Machine-learning estimates, not calculations

According to ML-HSE06, a Ba atom occupying a Be lattice site adjacent to a S atom occupying an O lattice site in wurtzite BeO [P6_3mc] has a pairing energy (Fermi level at the conduction band minimum, isolated defects minus complex) of 0.85 eV.

At the ML-estimated HSE06 level, a Ti atom occupying a La lattice site adjacent to an Y atom occupying a La lattice site in hexagonal La2O3 shows a pairing energy (Ti_{La}^0 + Y_{La}^0 -> (Ti_{La}-Y_{La})^0, isolated defects minus complex) of 0.1 eV.

At the ML-estimated HSE06 level, a C antisite on the Si site adjacent to K at an interstitial site in 4H-SiC shows a pairing energy (C_{Si}^0 + K_{i}^+ -> (C_{Si}-K_{i})^+, isolated defects minus complex) of 0.42 eV.

According to ML-estimated HSE06, a Ca atom occupying a B lattice site adjacent to a F atom occupying an As lattice site in cubic BAs has a pairing energy (neutral pair from neutral constituents, isolated defects minus complex) of 3.24 eV.

According to estimated r2SCAN, vacancy-assisted diffusion of substitutional C on O sites in O2 Si1 [P3_221] (α-quartz, q=+2) has a migration barrier of 3.67 eV.

According to ML-estimated HSE06, Be on C's site next to interstitial Li in C [Fd-3m] (remark: shallow levels aren't counted) has a transition level ε(0/+) measured down from the CBM of 4.93 eV.

According to estimated HSE06, a K atom occupying a Zr lattice site adjacent to F at an interstitial site in zircon-type ZrSiO4 (remark: shallow levels aren't counted) has a transition level ε(3-/2-) measured from the VBM of 2.62 eV.

According to estimated HSE06, an As atom occupying an O lattice site adjacent to Cu at an interstitial site in baddeleyite-type HfO2 (remark: shallow levels aren't counted) has a transition level ε(+/3+) measured down from the CBM of 3.8 eV.